| Formula | Space group | Case | Method | Result |
|---|---|---|---|---|
| YMgZn5Si2 | P4/mmm, no. 123 | - | ML-DFT (r2SCAN) | absorptive part of the interband relative permittivity at 1.5 eV 35.9 |
| KSr2TcH6 | P-3m1 | - | ML-r2SCAN shifted to the HSE06 gap | ordinary-ray index of refraction at a wavelength of 589 nm 2.10 |
| SrCaSi | Pnma, no. 62 | Ne_i | ML-r2SCAN, against HSE06's band edges | ionization energy of the deepest defect level, measured from the nearer band edge 0.173 eV |
| AgGaP2S6 | P-31c, no. 163 | - | ML-r2SCAN with spin–orbit coupling | k-linear spin-splitting coefficient of the valence band 0.0000 eV Å |
| Sr2Pt6ZnSi | R-3m, no. 166 | - | ML-DFT (r2SCAN) | Ranganathan–Ostoja-Starzewski anisotropy index 1.09 |
| CaGa2SnO6 | R3, no. 146 | - | ML-r2SCAN with spin–orbit coupling | magnitude of the conduction-band spin splitting 0.0 meV |
| Rb2KZrSeClF4 | C2/m | - | ML-r2SCAN+U | net magnetization 0.000 μB/atom |
| Ta2CAl3 | P63/mmc | - | ML-DFT (r2SCAN) | elastic constant C13 106 GPa |
| Zr4NiAuC2 | Amm2, no. 38 | - | ML-DFT (r2SCAN) | absorptive part of the interband relative permittivity at 0.75 eV 39.6 |
| CaMg7Ag5 | R3m, no. 160 | - | ML-DFT (r2SCAN) | imaginary relative permittivity (2nk) at 633 nm 6.2 |
| CrOs3B8 | P63/mmc | - | ML-DFT (r2SCAN) | lightness (L*) 72.9 |
| Ba2FeTa2O8 | P-3 | - | ML-r2SCAN+U | saturation magnetisation μ_0M_s 0.035 T |